Machine-learning estimates for known or invented materials (not first-principles results):

compound & theory & remark & work per unit area to separate the interface into two free surfaces [J m⁻²] \\
\hline
wurtzite-stannite Cu$_2$MgSiSe$_4$(010)/trigonal TiS$_2$(0001) & ML-r²SCAN+rVV10 & this method failed a lab check & 0.37 \\
tetragonal Ca$_2$ZnN$_2$(001)/rhombohedral CaTiO$_3$(11$\bar{2}$0) & ML-r²SCAN+rVV10 & this method failed a lab check & 0.87 \\
cubic FeNi$_3$(100)/tetragonal BaTiO$_3$(100) & ML-r²SCAN+rVV10 & this method failed a lab check & 2.43 \\
Fm-3m Rh2P(100) on Fm-3m ThN(100) & ML-r²SCAN+rVV10 & this method failed a lab check & 3.97 \\